Surrogate-model predictions

{"formula": "diamond", "case": "Al on C's site next to interstitial Mn", "xc": "ML-predicted HSE06", "complex binding energy, Al_C(0) + Mn_i(+2) → Al_C–Mn_i(+2) [eV]": 2.46}